Estimated by a model fitted to DFT

Crystal, Symmetry, System, Functional, Remark, Result
α-Al2O3, R-3c, "N on O's site next to interstitial vanadium (V, which isn't a vacancy)", surrogate HSE06, shallow levels aren't counted, transition level below conduction band (+4/+3) 7.71 eV
rutile GeO2, -, As on Ge's site next to C on O's site, ML-estimated HSE06, shallow levels aren't counted, +5/+3 level relative to the VBM 1 eV
wurtzite GaN, P63mc, Br_N-S_N pair, surrogate HSE06, -, energy released by the reaction Br_N(0) + S_N(+1) → Br_N–S_N(+1) -0.01 eV
4H-silicon carbide, -, beryllium at an interstitial site adjacent to vanadium replacing silicon, surrogate HSE06, -, "association energy (vanadium_Si^+1 + Be_i^+2 -> (vanadium_Si-Be_i)^+3, isolated defects minus complex) -0.16 eV"
β-Ga2O3, -, Ba at a site normally held by Ga with one Ba atom in place of a host Ga atom as its nearest neighbour, estimated HSE06, -, stabilization energy of the pair in Ba_Ga(-1) + Ba_Ga(-1) → Ba_Ga–Ba_Ga(-2) 0.13 eV
α-SnO, P4/nmm, F atom at an interstitial site beside Be at a Sn site, ML-estimated HSE06, shallow levels aren't counted, 0/-1 thermodynamic level (from VBM) 0.25 eV
β-Si3N4, -, Ga_Si-P_Si pair, ML-predicted HSE06, shallow levels aren't counted, position of the +1/0 level above the VBM 0.04 eV
wurtzite AlN, -, nearest-neighbor pair of a vacant nitrogen site and a Fe_Al substitution, ML-HSE06, shallow levels aren't counted, position of the -1/-2 level above the VBM 5.07 eV
In2O3, Ia-3, "Br on O moving with a neighbouring V_O, q = +1, bixbyite", ML-estimated r2SCAN, -, kinetic barrier to long-range diffusion 2.67 eV
rhombohedral LaAlO3, -, nearest-neighbor pair of a vacant aluminum site and niobium replacing a lanthanum atom, ML-HSE06, -, binding energy of the complex formed via Nb_La(0) + v_Al(-3) → Nb_La–v_Al(-3) 0.31 eV
InP, -, "mobile interstitial Hf [+1], zinc-blende", ML-estimated HSE06, -, migration enthalpy 1.58 eV
CaF2, -, "interstitial Zr, q = +2, fluorite-type", ML-HSE06, -, long-range migration barrier 2.34 eV
rutile SnO2, -, Ca_Sn-Zr_Sn pair, ML-predicted HSE06, shallow levels aren't counted, "0/-1 level, VBM-referenced 0.94 eV"
2H-WSe2, -, O_Se-Zn_W pair, surrogate HSE06, -, fixed-charge binding energy for O_Se(0) + Zn_W(-3) → O_Se–Zn_W(-3) 0.31 eV
bulk hexagonal BN, -, Na on B's site next to interstitial Fe, ML-predicted HSE06, -, equilibrium binding energy at the valence band's top 2.47 eV
"hafnon, HfSiO4", -, As_O-Nb_Hf complex, surrogate HSE06, -, "energy lowering upon pairing, As_O(-1) + Nb_Hf(-1) → As_O–Nb_Hf(-2) 0.37 eV"
CoSi2, Fm-3m, "potassium migration by the vacancy mechanism, fluorite-type, on Co's site, paired with a vacancy of Co", ML-estimated r2SCAN, -, migration enthalpy 2.87 eV
zinc-blende SiGe, F-43m, "S_Si substitutional defect and a single Pt atom replacing Si side by side, an ordered alloy", estimated HSE06, -, binding energy of the -1 complex 0.61 eV
monoclinic HfO2, -, La_Hf substitution paired with oxygen in place of one hafnium atom, surrogate HSE06, -, binding energy of the -4 complex 0.43 eV
InGaZnO4, P2/m, "substitutional Be on the Ga site immediately neighbouring substitutional Sn on the Zn site, an ordered alloy", ML-estimated HSE06, -, pair binding energy (Be_Ga(0) + Sn_Zn(+2) → Be_Ga–Sn_Zn(+2)) 0.18 eV
CdTe, F-43m, "N interstitial in charge state -2, zinc-blende", ML-predicted r2SCAN, -, long-range migration barrier 1.04 eV
monoclinic ZrO2, -, Si substituting for O in the first coordination shell of Si substituting for Zr, ML-estimated HSE06, shallow levels aren't counted, +4/+2 ionization level above the VBM 2.81 eV
C, Fd-3m, F on the C sublattice with O at a site normally held by C as its nearest neighbour, surrogate HSE06, -, fixed-charge binding energy (q = -2) 4.51 eV
cubic Y2O3, Ia-3, Fe interstitial as a nearest neighbour of interstitial O, ML-HSE06, -, binding energy in the neutral charge state 3.48 eV